Output of a DFT surrogate for known or invented materials (not simulated directly)

[ML-r2SCAN+rVV10 with HSE06 band edges] Cu3Sn(001) (Pmmn) on a BaSe(100) (Fm-3m) substrate (remark: this method failed a lab check): Schottky barrier to the conduction band = 0.95 eV
[ML-r2SCAN+rVV10 with HSE06 band edges] PdSb2(100) (Pa-3) on a CaZn2As2(0001) (P-3m1) substrate (remark: this method failed a lab check): Schottky barrier to the conduction band = 1.16 eV
[ML-r2SCAN+rVV10 with HSE06 band edges] Pm-3m ScAl3(110) on Pm-3m RbHgF3(110) (remark: this method failed a lab check): Schottky barrier to the conduction band = -0.03 eV
[ML-r2SCAN+rVV10 with HSE06 band edges] Ta3AlC2(0001) (P63/mmc) on a BAs(111)B (F-43m) substrate, fit 2 (remark: this method failed a lab check): Schottky barrier to the conduction band = 1.09 eV
[ML-r2SCAN+rVV10 with HSE06 band edges] Mo(110) (Im-3m) on a Cu3VS4(110) (P-43m) substrate (remark: this method failed a lab check): Schottky barrier to the conduction band = 0.63 eV
[ML-r2SCAN+rVV10 with HSE06 band edges] Ru(0001) (P63/mmc) on a HfSe2(0001) (P-3m1) substrate (remark: this method failed a lab check): Schottky barrier to the conduction band = 0.12 eV
[ML-r2SCAN+rVV10 with HSE06 band edges] P63/mmc Sr(0001) on Pmc21 AlGaN2(100) [wurtzite (11-20)], fit 4 (remark: this method failed a lab check): Schottky barrier to the conduction band = 2.02 eV
[ML-r2SCAN+rVV10 with HSE06 band edges] Fm-3m Pt(111) on Fm-3m BaS(100) (remark: this method failed a lab check): Schottky barrier to the conduction band = 1.05 eV
[ML-r2SCAN+rVV10 with HSE06 band edges] P-6m2 LiPd(10-10) on Pnma MgB4(100) (remark: this method failed a lab check): Schottky barrier to the conduction band = 1.15 eV
[ML-r2SCAN+rVV10 with HSE06 band edges] Pt2B(0001) (P63/mmc) on a BaTiO3(100) (P4mm) substrate (remark: this method failed a lab check): Schottky barrier to the conduction band = 0.40 eV
[ML-r2SCAN+rVV10 with HSE06 band edges] Bi2Ir2O7(100) (Fd-3m) on an AgInS2(101) (I-42d) substrate (remark: this method failed a lab check): Schottky barrier to the conduction band = 0.32 eV
[ML-r2SCAN+rVV10 with HSE06 band edges] Pt(110) (Fm-3m) on a GeO2(100) (P42/mnm) substrate, fit 2 (remark: this method failed a lab check): Schottky barrier to the conduction band = 0.27 eV
[ML-r2SCAN+rVV10 with HSE06 band edges] SrSn(001) (Cmcm) on a CaSb2O6(10-12) (P-31m) substrate (remark: this method failed a lab check): Schottky barrier to the conduction band = 0.29 eV
[ML-r2SCAN+rVV10 with HSE06 band edges] P63/mmc NbSe2(0001) on Pm-3m CsCl(110) (remark: this method failed a lab check): Schottky barrier to the conduction band = 5.06 eV
[ML-r2SCAN+rVV10 with HSE06 band edges] Al(100) (Fm-3m) on a SrF2(111) (Fm-3m) substrate (remark: this method failed a lab check): Schottky barrier to the conduction band = 2.52 eV
[ML-r2SCAN+rVV10 with HSE06 band edges] LaMg(110) (Pm-3m) on a SrCN2(01-12) (R-3m) substrate (remark: this method failed a lab check): Schottky barrier to the conduction band = 0.93 eV
[ML-r2SCAN+rVV10 with HSE06 band edges] PtCoO2(01-12) (R-3m) on a BaNiF6(11-20) (R-3m) substrate (remark: this method failed a lab check): Schottky barrier to the conduction band = 0.57 eV
[ML-r2SCAN+rVV10 with HSE06 band edges] Im-3m Fe(100) on Fm-3m CaO(100) (remark: this method failed a lab check): Schottky barrier to the conduction band = 1.60 eV
[ML-r2SCAN+rVV10 with HSE06 band edges] NbPd3(001) (I4/mmm) on a SrCN2(01-12) (R-3m) substrate (remark: this method failed a lab check): Schottky barrier to the conduction band = 1.24 eV
[ML-r2SCAN+rVV10 with HSE06 band edges] Co(111) (Fm-3m) on an AgScO2(0001) (R-3m) substrate (remark: this method failed a lab check): Schottky barrier to the conduction band = 2.97 eV
[ML-r2SCAN+rVV10 with HSE06 band edges] LaH2(110) (Fm-3m) on a CaZrO3(010) (Pnma) substrate (remark: this method failed a lab check): Schottky barrier to the conduction band = 0.95 eV
[ML-r2SCAN+rVV10 with HSE06 band edges] Fm-3m Ag(110) on Cmc21 K2S3(100), fit 2 (remark: this method failed a lab check): Schottky barrier to the conduction band = 0.94 eV
[ML-r2SCAN+rVV10 with HSE06 band edges] PtAl(111) (P213) on a Ge(110) (Fd-3m) substrate (remark: this method failed a lab check): Schottky barrier to the conduction band = 0.72 eV
[ML-r2SCAN+rVV10 with HSE06 band edges] Au(111) (Fm-3m) on a Ca2Nb2O7(110) (Fd-3m) substrate (remark: this method failed a lab check): Schottky barrier to the conduction band = 1.42 eV
[ML-r2SCAN+rVV10 with HSE06 band edges] YP(100) (Fm-3m) on a ZrGeO4(001) (I41/a) substrate (remark: this method failed a lab check): Schottky barrier to the conduction band = 1.33 eV
[ML-r2SCAN+rVV10 with HSE06 band edges] WC(10-10) (P-6m2) on a SnF4(001) (I4/mmm) substrate (remark: this method failed a lab check): Schottky barrier to the conduction band = 0.22 eV
[ML-r2SCAN+rVV10 with HSE06 band edges] Fm-3m CoSi2(111) on F-43m AlSb(111)B (remark: this method failed a lab check): Schottky barrier to the conduction band = 1.07 eV
[ML-r2SCAN+rVV10 with HSE06 band edges] P-6m2 NbN(10-12) on P-42m AgIn5Se8(001), fit 2 (remark: this method failed a lab check): Schottky barrier to the conduction band = 0.58 eV
[ML-r2SCAN+rVV10 with HSE06 band edges] MoTe2(001) (P21/m) on an AgIn5Se8(001) (P-42m) substrate (remark: this method failed a lab check): Schottky barrier to the conduction band = 0.19 eV
[ML-r2SCAN+rVV10 with HSE06 band edges] TiSi2(111) (Fddd) on an Al2O3(0001) (R-3c) substrate (remark: this method failed a lab check): Schottky barrier to the conduction band = 4.65 eV
[ML-r2SCAN+rVV10 with HSE06 band edges] Ti(10-10) (P63/mmc) on a BeTe(110) (F-43m) substrate (remark: this method failed a lab check): Schottky barrier to the conduction band = 1.05 eV
[ML-r2SCAN+rVV10 with HSE06 band edges] Fm-3m VN(100) on P-4m2 InGaAs2(001) [zincblende (100)] (remark: this method failed a lab check): Schottky barrier to the conduction band = 0.15 eV